Estimates, from a fitted model

# ML-estimated volume modulus [GPa]; ML-estimated volume per atom [Å^3]; ML-estimated formation enthalpy [eV atom⁻¹]
MnGaPt2 181, 14.7, -0.61
SnLiO3 116, 10.8, -1.97
P6_3/m In0.539Nb3Te3.9S0.1 73, 25, -0.54
B4Pt5 222, 11.7, -0.18
Eu1.94Fe0.06Mg3H10 42.1, 11.3, -0.46
Ho2Te2O7 88, 14.7, -2.47
YbCoNi 108, 15.3, -0.27
LuSi12 93, 18.7, -0.07
Ca1.1Mg0.987In0.01Mn0.002C2O5.901 96, 10.7, -2.42
cesium ditungstate (Cs2W2O7) (C2/m) 37.7, 17.9, -2.32
Ga3Pd27C14 170, 12.6, 0.04
K9YSi2F20 32.5, 16.3, -3.45
Pbcn Ti0.47Zr0.53O2 160, 11.2, -3.52
KCaMg2F7 69, 13.1, -3.83
Cs2Mg3In8Te12S4 21.1, 34, -0.75
CeFe4Pt12 219, 15.4, -0.39
GdCI 36.7, 25, -1.00
Dy2InPd2 86, 22, -0.89
CsO10H13Ge 21.8, 10.2, -1.27
Ag13ReO6 95, 15.3, -0.27
Ca6Fe6Au11 89, 19.2, -0.38
La3P2 72, 28, -1.44
Ba2NCl 43.2, 27, -1.63
VGeCu2 143, 13.0, -0.12
Sc4NbInO10 170, 11.7, -3.36
CsZrON 68, 19.8, -2.09
Ni0.03As2Pd2.97S8 18.6, 22, -0.27
Ce2RhSb8 69, 27, -0.67
MnAuP 101, 16.4, -0.27
Cs2V3Si3 38.3, 25, -0.23
BiRu 112, 21, 0.17
CaSi0.01B5.99 166, 10.2, -0.44